ML-DFT-r2SCAN predicts that Ta12C7 [P31m] has a predicted energy gap of 0.00 eV.